Surrogate-model predictions

Compound & Space group & Case & Method & Remark & Result \\
\hline
monoclinic HfO2 & P21/c & vacancy of O next to interstitial Na & estimated HSE & shallow levels aren't counted & transition level above valence band (+1/0) 4.79 eV \\
beta-Ga2O3 & C2/m & As on O's site next to Ge on Ga's site & surrogate HSE & shallow levels aren't counted & transition level above valence band (+4/+2) 1.25 eV \\